Estimated by a model fitted to DFT

formula & space group & system & method & remark & result \\
\hline
germanium & - & Hf substituting for Ge paired with Sn in place of one Ge atom & ML-estimated HSE06 & - & charge-conserving binding energy for Hf_Ge(0) + Sn_Ge(0) → Hf_Ge–Sn_Ge(0) 0 eV \\
CuAu-I ordered InGaAs2 & - & Ge on Ga's site next to Ti on In's site, an ordered alloy & estimated HSE06 & - & Fermi-level-dependent binding energy at the valence band's top -0.27 eV \\
2H-WS2 & P63/mmc & nearest-neighbor pair of Y on the W site and Si replacing a S atom & ML-estimated HSE06 & - & reaction energy gain for Si_S(0) + Y_W(-1) → Si_S–Y_W(-1) 0.45 eV \\
hafnon, HfSiO4 & - & complex of an Al atom occupying a Si site and a C_Hf substitution & estimated HSE06 & - & binding energy when E_F lies at the conduction band's bottom -0.93 eV \\
rutile GeO2 & - & B_i(+3) & ML-r2SCAN & - & migration enthalpy 1.01 eV \\
GaAs & - & C_As–V_As complex carrying total charge +2, zinc-blende & ML-predicted r2SCAN & - & rate-limiting migration barrier 2.26 eV \\
wurtzite GaN & P63mc & Ba substituting for Ga paired with F in place of one N atom & surrogate HSE06 & - & binding energy of the +1 complex 2.18 eV \\
corundum (Al2O3) & - & As on O's site next to Ta on Al's site & ML-predicted HSE06 & shallow levels aren't counted & +5/+4 transition level relative to the CBM (downward) 7.26 eV \\